Neural-network predictions for real and hypothetical materials (not simulated directly).

Ti3PtZn2 (space group P4mm, #99) was studied in ML-DFT-r2SCAN, where its predicted band-gap energy equals 0.00 eV.